A machine-learned model estimated all of the following values to approximate the stated functional; they are not calculations or measurements. Some random noise has been added.

The binding energy (drop in energy from two distant neutral defects to one neutral pair) that surrogate HSE06 assigns to a single Sr atom replacing Al in the first coordination shell of an empty Al lattice site in AlN is about 1.5 eV.
Note that the surrogate r2SCAN segregation energy per dopant atom for a single vanadium interstitial at the buried interface of La (fcc)-covered SiGe(001) (remark: an idealized interface) is about -1.2 eV.
In this work, the work of separation for Bi(0001) on B-type pentoxide-type Nb2O5(111) with a sheet density of 1.4e15 S atoms per cm² between them (remark: not checked against measurements) at the surrogate r2SCAN level is 0.1 J/m2.
The table lists the surrogate r2SCAN dopant segregation energy (positive if the dopant prefers the semiconductor interior to every interface site) for Se on a host lattice site at an interface site in the Hf2Cu/Si(110) stack (remark: an idealized interface) as -1.9 eV.
When the Zn_i defect at the junction of Zr3In (relaxed from COD 1539279) and Si(001) (remark: an idealized interface) is treated with surrogate r2SCAN, the bulk-to-interface segregation energy is -2.25 eV.
The surrogate r2SCAN functional places the relaxed film-substrate work of separation for Ta(110)/Ni2Si(100) (Co2Si structure) with 10.3 O atoms per square nanometre between film and substrate (remark: not checked against measurements) at about 0.4 J/m2.
In this work, the binding energy (drop in energy from two distant neutral defects to one neutral pair) for interstitial Ti next to vanadium substituting for Si in silicon at the surrogate HSE06 level is about 1.80 eV.
When the Rh(111)/TiO2(101) (rutile structure) interface with a sheet density of 8.0e14 N atoms per cm² (remark: this method failed a lab check: a work of adhesion's change between two substrates) is treated with surrogate r2SCAN+rVV10, the relaxed adhesion energy (work per area to split the interface, minimized over which surface keeps the impurity) is about 0.4 J/m2.
The table lists the surrogate HSE06 defect-pair binding energy for substitutional Ca on the Ge site adjacent to substitutional Ti in Ge (remark: all defects neutral) as 1.9 eV.
System: the Mo-on-Cd substitution in the first coordination shell of Pd substituting for Cd in zinc-blende CdTe; functional: surrogate HSE06; neutral-state binding energy: about 1.0 eV.
Turning to Mg on a host lattice site located at the SiGe(001)/OsO2 boundary (remark: an idealized interface), the surrogate r2SCAN best-site segregation energy amounts to -3.29 eV.
For the defect-pair binding energy (all species neutral, positive for attraction) of one F atom in an interstitial position directly beside Au substituting for Si in SiO2, surrogate HSE06 yields 1.8 eV.
In surrogate HSE06, the neutral-state binding energy associated with bixbyite Y2O3 with one Au atom in an interstitial position sitting right next to Si occupying one O site is 2.53 eV.
